Machine-learning estimates, not calculations

Compound, Functional, Remark, Result
YSi(001) [Cmcm]/CdS(10-10) [P63mc] interface, ML-r2SCAN+rVV10, this method failed a lab check: work of separation, work of interfacial separation 1.17 J/m²
P31c Si3N4(10-10) on P-4m2 InGaP2(112) [zincblende (110)], ML-r2SCAN+rVV10, -, work of interfacial separation 1.67 J/m²
CoSi(100) [P213]/Pd2Ge(10-10) [P-62m] interface, ML-r2SCAN+rVV10, -, work of interfacial separation 3.06 J/m²
Ir(100) [Fm-3m]/BaTiO3(010) [Amm2] interface, ML-r2SCAN+rVV10, this method failed a lab check: work of separation, work of interfacial separation 1.67 J/m²
La(111) coating on MnP-type NiGe(011), ML-r2SCAN+rVV10, "this method has passed no lab check, and failed one on pairs that react", work of separation (WoS) 3.05 J/m²
Zr5Te4(110) [I4/m]/YB2(11-20) [P6/mmm] interface, ML-r2SCAN+rVV10, -, work of interfacial separation 1.62 J/m²
NbAs(101) [I41md]/HoRh(100) [Pm-3m] interface, ML-r2SCAN+rVV10, -, work of interfacial separation 3.76 J/m²
ThIr5(10-10) [P6/mmm]/ZrTe(10-11) [P-6m2] interface, ML-r2SCAN+rVV10, -, work of interfacial separation 3.86 J/m²
LaPt2(110) [Fd-3m]/TiSi2(021) [Cmcm] interface, ML-r2SCAN+rVV10, -, work of interfacial separation 3.19 J/m²
Pmmn RuB2(110) on P42/nmc Zn3P2(100), ML-r2SCAN+rVV10, this method failed a lab check: work of separation, work of interfacial separation 2.26 J/m²
ZrSi(010) [Cmcm]/MgSe(100) [Fm-3m] interface, ML-r2SCAN+rVV10, this method failed a lab check: work of separation, work of interfacial separation 1.06 J/m²
Hf5Te4(110) [I4/m]/BiOF(001) [P4/nmm] interface, ML-r2SCAN+rVV10, this method failed a lab check: work of separation, work of interfacial separation 0.88 J/m²
Pt(001) on K-ended KMgF3(001) (cubic perovskite structure), ML-r2SCAN+rVV10, this method failed a lab check: a work of adhesion's change between two substrates, work of separation (WoS) 0.43 J/m²
RbLaO2(0001) [R-3m]/Bi2O2S(110) [Pnnm] interface, ML-r2SCAN+rVV10, -, work of interfacial separation 0.61 J/m²
ThRh3(100) [Pm-3m]/ZrSi(010) [Cmcm] interface, ML-r2SCAN+rVV10, -, work of interfacial separation 4.99 J/m²
Fm-3m ScSb(100) on R-3m CuInO2(11-20), ML-r2SCAN+rVV10, this method failed a lab check: work of separation, work of interfacial separation 1.4 J/m²
Cu3Sn(021) [Pmmn]/Ni3Se2(10-11) [R32] interface, ML-r2SCAN+rVV10, -, work of interfacial separation 1.18 J/m²
BaTiO3(210) [P4mm]/SnSe(100) [Pnma] interface, ML-r2SCAN+rVV10, -, work of interfacial separation 0.78 J/m²
Fe3Al(100) [Fm-3m]/NdB3O6(10-1) [C2/c] interface, ML-r2SCAN+rVV10, this method failed a lab check: work of separation, work of interfacial separation 1.09 J/m²
Nb3Te4(10-10) [P63/m]/TiGa3(112) [I4/mmm] interface, ML-r2SCAN+rVV10, -, work of interfacial separation 1.46 J/m²
P6222 TaGe2(10-10) on R3m NiS(11-20), ML-r2SCAN+rVV10, -, work of interfacial separation 2.16 J/m²
W(111) [Im-3m]/As(0001) [R-3m] interface, ML-r2SCAN+rVV10, -, work of interfacial separation 2.82 J/m²
V(110) coating on CuAl2-type Ta2B(101), ML-r2SCAN+rVV10, "this method has passed no lab check, and failed one on pairs that react", work of separation (WoS) 5.05 J/m²
TiSi2(001) [Fddd]/ScSi(010) [Cmcm] interface, ML-r2SCAN+rVV10, -, work of interfacial separation 2.55 J/m²